A fitted model's guesses for materials that may not exist (not simulated directly)

We ran ML-DFT (r2SCAN) on La<sub>2</sub>PtGa<sub>3</sub> (space group No. 25) and found that its ħω of the lowest plasmon is 12.8 eV.
We ran ML-DFT (r2SCAN) on HfRu<sub>5</sub>Al<sub>4</sub> (space group No. 123) and found that its d ln M/d ln V is 7.27.
We ran ML-r²SCAN shifted to the HSE06 gap on Sm2O2Se (space group P-3m1) and found that its Abbe number is 22.2.
When KLiMg3O4 (space group Cm) is calculated with ML-DFT (r2SCAN), the magnetic moment per atom is 0.000 μB/atom.